Approximate values from a learned model for possibly hypothetical materials (not first-principles results)

| compound | theory | remark | per-atom formation energy [eV per atom] |
|---|---|---|---|
| a-B0.63N0.31H0.06 (2.360 g/cm3) | ML-r2SCAN+rVV10 | a learned potential made the glass | -0.49 |
| amorphous Ge28Te43Se29 | ML-r2SCAN+rVV10 | a learned potential made the glass | -0.04 |
| a-Ge46Sn15Te39 | ML-r2SCAN+rVV10 | a learned potential made the glass | 0.04 |
| amorphous Sr89B11 oxynitride with 34% N | ML-r2SCAN+rVV10 | a learned potential made the glass | -2.10 |
| a-Ta0.78Ga0.22O2.28 | ML-r2SCAN+rVV10 | a learned potential made the glass | -2.85 |
| amorphous La17P31W52 alloy | ML-r²SCAN | a learned potential made the glass | -0.27 |
| amorphous Fe83Al9Ta8 oxide | ML-r2SCAN+rVV10 | a learned potential made the glass | -2.28 |
| amorphous In0.8Ge0.2 alloy | ML-r2SCAN+rVV10 | a learned potential made the glass | 0.08 |
| a-Ge29In24S28Te19 | ML-r2SCAN+rVV10 | a learned potential made the glass | -0.22 |
| a-ZnO-GeO2-WO3 (29 mol% GeO2 and 18 mol% WO3, balance ZnO) | ML-r2SCAN+rVV10 | a learned potential made the glass | -1.82 |
| amorphous Si39Hf33B17Ba11 oxide | ML-r2SCAN+rVV10 | a learned potential made the glass | -3.20 |
| a-Co58H24N18 (1.903 g/cm3) | ML-r2SCAN+rVV10 | a learned potential made the glass | 0.23 |
| amorphous Si50H50 at 1.836 g/cm³ | ML-r2SCAN+rVV10 | a learned potential made the glass | 0.17 |
| a-Zn0.8Ga0.13W0.07O1.205 | ML-r2SCAN+rVV10 | a learned potential made the glass | -1.71 |
| amorphous Ge13In12Se47Te28 | ML-r2SCAN+rVV10 | a learned potential made the glass | -0.19 |
| amorphous Ni45Zn40W15 oxide | ML-r2SCAN+rVV10 | a learned potential made the glass | -1.72 |